Machine-learning estimates, not calculations

orthorhombic ZrPtGe(101) deposited on hexagonal holmium(0001) / surrogate r²SCAN+rVV10 / work of separation: 3.47 J m-2
tetragonal CoPt(001) deposited on cubic Co2MnSi(110) / surrogate r²SCAN+rVV10 / work of separation: 4.48 J m-2
trigonal silica(10-11) deposited on tetragonal barium titanate (110) / surrogate r²SCAN+rVV10 / work of separation: 2.69 J m-2
L10 NbIr(110) deposited on orthorhombic calcium zirconate (100) / surrogate r²SCAN+rVV10 (remark: this method failed a lab check: work of separation) / work of separation: 2.07 J m-2
TiAl(101) on NiSi(011) (MnP structure) / surrogate r²SCAN+rVV10 (remark: this method has passed no lab check, and failed one on pairs that react) / work of separation: 3.14 J m-2
cubic Cu3Au(110) deposited on rhombohedral neodymium aluminate (11-20) / surrogate r²SCAN+rVV10 (remark: this method failed a lab check: work of separation) / work of separation: 1.33 J m-2
Cmc21 Si2N2O(100) on Cc Cu2SiS3(010) / surrogate r²SCAN+rVV10 / work of separation: 1.93 J m-2
cubic PtAl(111) deposited on orthorhombic barium zinc oxysulfide (110) / surrogate r²SCAN+rVV10 (remark: this method failed a lab check: work of separation) / work of separation: 1.84 J m-2
cubic SrMg(110) deposited on hexagonal Nb3Se4(10-10) / surrogate r²SCAN+rVV10 / work of separation: 1.38 J m-2
palladium(001)/thorium dioxide (110) (fluorite type) interface / surrogate r²SCAN+rVV10 (remark: this method failed a lab check: a work of adhesion's change between two substrates) / work of separation: 1.47 J m-2
rhombohedral Pt2Te3(0001) deposited on monoclinic nickel phosphorus trisulfide (001) / surrogate r²SCAN+rVV10 (remark: this method failed a lab check: work of separation) / work of separation: 0.31 J m-2
fluorite-type nickel disilicide (111) deposited on tetragonal dihafnium silicide (101) / surrogate r²SCAN+rVV10 / work of separation: 3.25 J m-2
Fd-3m Bi2Ru2O7(111) on Fm-3m LiCl(100) / surrogate r²SCAN+rVV10 (remark: this method failed a lab check: work of separation) / work of separation: 0.41 J m-2
Pm-3m MgPd(100) on P63/mmc Ta2AlC(0001) / surrogate r²SCAN+rVV10 / work of separation: 4.28 J m-2
Al(001) on N-ended Ta2N(0001) (ε-Fe2N structure) / surrogate r²SCAN+rVV10 (remark: this method has passed no lab check, and failed one on pairs that react) / work of separation: 2.28 J m-2
chalcopyrite silver aluminum telluride (110) deposited on orthorhombic barium zinc oxysulfide (110) / surrogate r²SCAN+rVV10 / work of separation: 0.99 J m-2